{"formula": "amorphous As19Ge2Se79", "xc": "ML-r2SCAN", "remark": "a learned potential made the glass", "static dielectric constant": 9.5}
{"formula": "Na(110)/corundum-type Al₂O₃(011̄2) interface", "xc": "ML-r²SCAN+rVV10 with HSE06 band edges", "electron barrier [eV]": 2.90}
{"formula": "rhombohedral Cs₂Cr₃SiTe₃Mo₇I₂₁", "sg": "R3̄", "xc": "ML-r²SCAN+rVV10", "mean electron effective mass [m_e]": 3.6}
{"formula": "triclinic RbCa₂(HPO₄)(PO₄)", "sg": "P1̄", "case": "Rb self-interstitial (Rbᵢ)", "xc": "ML-r²SCAN with HSE06 band edges", "remark": "further charges may be stable", "transition level above valence band (+1/0) [eV]": 5.82}
{"formula": "monoclinic Ca₂As₂O₇", "sg": "C2/m", "case": "As self-interstitial (Asᵢ), at the allowed chemical potentials that minimize its formation energy", "xc": "ML-r²SCAN with HSE06 band edges", "remark": "further charges may be stable", "formation energy with Fermi level in mid gap [eV]": 3.35}
{"formula": "orthorhombic Y₈RhSe₇", "sg": "Cmmm", "xc": "ML-r²SCAN, from the Fermi surface", "mean plasma frequency [eV]": 2.61}
{"formula": "Ga(010)/tetragonal zirconia-type HfO₂(101) interface", "xc": "ML-r²SCAN+rVV10 with HSE06 band edges", "electron barrier [eV]": 2.23}
{"formula": "interface between VZn₃ and Si(001)", "xc": "ML-r²SCAN with HSE06 band edges", "remark": "this method failed a lab check", "electron barrier [eV]": 0.47}
{"formula": "interface between Ta₅B₆ and Si(110)", "xc": "ML-r2SCAN", "interface energy [J/m²]": 1.44}
{"formula": "Tm3Tl2In3Te8", "sg": "R3m", "xc": "ML-r2SCAN", "mean electron effective mass [m_e]": 0.65}
{"formula": "triclinic Te₂O₃F₂", "sg": "P1̄", "case": "As on the Te site (AsTe)", "xc": "ML-r²SCAN+rVV10 with HSE06 band edges", "remark": "further charges may be stable", "transition level above valence band (0/-1) [eV]": 1.50}
{"formula": "amorphous SiO2/HfO2 with an oxide layer of 50% Ce and 50% Y", "xc": "ML-r2SCAN", "remark": "a learned potential made the glass; this method failed a lab check; the HfO2 is largely crystalline", "threshold shift [V]": -0.450}